Estimates, from a fitted model

Columns: ML-estimated highest phonon frequency [meV]; ML-estimated linear thermal expansivity [10⁻⁶/K]
Ta3Bi7S16.2O1.8 is 64, 13.2
NSc0.6Y0.4 is 70, 8.9
Ce3Bi4Ni0.12Cu2.88 is 24, 15.7
V4Ca9Cl2O18 is 110, 12.6
SrMg2As2 is 34, 13.7
NaBi(ClO3)4 is 140, 33.3
HAuO2 is 240, 14.9
PdCl4 is 53, 26.4